## Ba₃Sr₄Ca₃Si₂Pt₃ (Immm)
ML-r2SCAN results
smallest principal plasma frequency: 1.2 eV

## PuMnGe (Pmn2₁)
ML-r2SCAN results
smallest principal plasma frequency: 0.7 eV